Estimates, from a fitted model

Q: What is the ML-estimated Debye temperature θ_D of LaGa$_{5}$Fe?
A: 313 K.
ML-estimated refractive index [TbDyO3] = 2.01
K3Li4B7O14 [P3121]; ML-estimated band gap; 7.04 electron volts
In addition, the ML-estimated bulk modulus K of CrOI is 27.3 gigapascals.
Figure 3. Structure of MgSrFe$_{4}$O$_{8}$, whose ML-estimated atomic volume is 13.6 Å³.
In CsCuF$_{6}$ (R$\bar{3}$, no. 148), ML-estimated lattice parameter c is 10.0 Angstrom.
# ML-estimated lattice constant of Li9V8Ga3O29 (P-3c1): 6.42 Å
Recall that the ML-estimated formation enthalpy of Cs8SiSe6 is -1.27 eV/atom.
The ML-estimated Young's modulus shown by BaB is 37.0 GPa.
The room-temperature ML-estimated thermal conductivity κ of CdCuSe2 is 2.08 W/(m K).
In the case of TbCuAg$_{3}$P$_{8}$, the room-temperature ML-estimated thermal conductivity is 3.9 W/(m K).
Be$_{0.05}$Zn$_{0.95}$Se is associated with an ML-estimated Debye characteristic temperature of 280 kelvins.
Table 1. Selected properties of Li$_{0.9}$Na$_{0.1}$InS$_{2}$. ML-estimated band gap E_g: 3.13 eV
The ML-estimated modulus of rigidity of Si$_{0.83}$Al$_{0.17}$O$_{1.972}$H$_{0.016}$ (space group P4$_{2}$/mnm, no. 136) lies near 124 GPa.
The ML-estimated band gap of Cd$_{0.54}$Mg$_{0.46}$Te is 1.9 electron volts.
Panel (b): Ba$_{4}$Cr$_{2}$CoS$_{6}$F$_{4}$, room-temperature ML-estimated bulk modulus 55 GPa.